RbCuHfSe2Te (space group Cmcm) (at 300 kelvin) was studied in ML-r2SCAN, where its lattice thermal diffusivity equals 1.12 mm²/s. Within ML-r2SCAN+rVV10, Ba6SbP3 (space group P2_1/m) (at 300 kelvin) is found to have a lattice thermal diffusivity of 0.91 mm²/s. Within ML-r2SCAN+U, Mg3Zn21Pd8C6N42 (space group Pmc2_1) (at 300 kelvin) is found to have a lattice thermal diffusivity of 2.93 mm²/s. CaCuSiTe3 (space group Pbam) (at 300 K) was studied in ML-r2SCAN, where its lattice thermal diffusivity equals 0.48 mm²/s. Within ML-r2SCAN, Ag4TiS4 (space group I-42m) (at 300 K) is found to have a lattice thermal diffusivity of 0.292 mm²/s. RbIn(SeO4)2 (space group R-3) (at 300 kelvin) was studied in ML-r2SCAN, where its lattice thermal diffusivity equals 0.57 mm²/s. Hg8Cd3MnTe12 (space group P1) (at 300 K) was studied in ML-r2SCAN+rVV10, where its lattice thermal diffusivity equals 0.40 mm²/s. Within ML-r2SCAN, CaMgPF (space group P4/nmm) (at 300 kelvin) is found to have a lattice thermal diffusivity of 2.53 mm²/s. DySbO4 (space group C2/c) (at 300 kelvin) was studied in ML-r2SCAN, where its lattice thermal diffusivity equals 2.64 mm²/s. Within ML-r2SCAN+U, CaY4Ti6O19 (space group P-1) (at 300 kelvin) is found to have a lattice thermal diffusivity of 0.92 mm²/s. K2FeU3O11 (space group P1) (at 300 kelvin) was studied in ML-r2SCAN+U, where its lattice thermal diffusivity equals 0.79 mm²/s. RuGaO4 (space group I4_1/amd) (at 300 kelvin) was studied in ML-r2SCAN+U, where its lattice thermal diffusivity equals 4.7 mm²/s. Sr3NiTa2O9 (space group P-3m1) (at 300 kelvin) was studied in ML-r2SCAN+U, where its lattice thermal diffusivity equals 1.43 mm²/s. Within ML-r2SCAN+U, Co7O4F13 (space group Immm) (at 300 K) is found to have a lattice thermal diffusivity of 2.07 mm²/s. Within ML-r2SCAN+rVV10, Rb3AsS4 (space group I-43m) (at 300 K) is found to have a lattice thermal diffusivity of 0.39 mm²/s. Ca2Mg3O8 (space group C2/m) (at 300 kelvin) was studied in ML-r2SCAN+U, where its lattice thermal diffusivity equals 4.1 mm²/s. Within ML-r2SCAN, ZnAlAsS (space group Pmm2) (at 300 kelvin) is found to have a lattice thermal diffusivity of 9.3 mm²/s. Within ML-r2SCAN+rVV10, BaAg2PbSe4 (space group I222) (at 300 K) is found to have a lattice thermal diffusivity of 0.345 mm²/s. GaAlSi2As2 (space group P3m1) (at 300 kelvin) was studied in ML-r2SCAN, where its lattice thermal diffusivity equals 32.6 mm²/s. Within ML-r2SCAN, K3Be3Cr3Cd8S23 (space group P2_1) (at 300 kelvin) is found to have a lattice thermal diffusivity of 0.47 mm²/s. Within ML-r2SCAN, PdSiF6 (space group R-3) (at 300 kelvin) is found to have a lattice thermal diffusivity of 3.13 mm²/s. Within ML-r2SCAN+rVV10, BaMg2CaSe4 (space group P2/m) (at 300 kelvin) is found to have a lattice thermal diffusivity of 1.22 mm²/s. K2La4O4Te3 (space group I4/mmm) (at 300 kelvin) was studied in ML-r2SCAN, where its lattice thermal diffusivity equals 2.24 mm²/s. FeCo2Se2O2 (space group P2_1) (at 300 kelvin) was studied in ML-r2SCAN, where its lattice thermal diffusivity equals 1.43 mm²/s. SrTeP2O7 (space group P2_1/c) (at 300 kelvin) was studied in ML-r2SCAN+U, where its lattice thermal diffusivity equals 0.97 mm²/s. CsAs2S3 (space group Cmcm) (at 300 K) was studied in ML-r2SCAN+rVV10, where its lattice thermal diffusivity equals 0.53 mm²/s. Ca2Ni3N8 (space group C2/m) (at 300 kelvin) was studied in ML-r2SCAN+U, where its lattice thermal diffusivity equals 3.03 mm²/s. Within ML-r2SCAN+rVV10, Mg(NH3)2Cl2 (space group Imma) (at 300 kelvin) is found to have a lattice thermal diffusivity of 1.41 mm²/s. Within ML-r2SCAN, Co2HgS4 (space group Fd-3m) (at 300 K) is found to have a lattice thermal diffusivity of 3.65 mm²/s. NaCaGdF6 (space group P3) (at 300 kelvin) was studied in ML-r2SCAN, where its lattice thermal diffusivity equals 0.77 mm²/s. Within ML-r2SCAN+rVV10, CoAl2Te4 (space group I-42m) (at 300 K) is found to have a lattice thermal diffusivity of 6.2 mm²/s. Within ML-r2SCAN, Sr6Zn7F26 (space group Immm) (at 300 kelvin) is found to have a lattice thermal diffusivity of 0.46 mm²/s.